Task: estimate the ML-r²SCAN result for the (112̄0) facet of In₃Zr₅B in P6₃/mcm, #193.
Answer: surface energy 1.60 J/m²

Task: estimate the ML-r²SCAN result for the (110) surface of ZnGa2S4 in I-42m.
Answer: surface energy 0.59 J/m²

Task: estimate the ML-r²SCAN result for the (100) surface of Li7TlFr32F40 in P4.
Answer: surface energy 0.22 J/m²

Task: estimate the ML-r²SCAN result for the (210) facet of BiSrNa in Pnma, #62.
Answer: surface energy 0.50 J/m²